Predictions of a model fitted to DFT for real and hypothetical materials (not calculations).

| Compound | Symmetry | System | Theory | Remark | Result |
|---|---|---|---|---|---|
| SrSnO3 | R-3 | arsenic incorporated on the oxygen sublattice | ML-r2SCAN with HSE06 band edges | further charges may be stable | charge-state transition level (0/-) referenced to the VBM 3.2 eV |
| Zr | I-43m | isolated Ga solute atom | ML-r2SCAN meta-GGA | - | heat of solution with respect to the pure elemental solute -0.9 eV |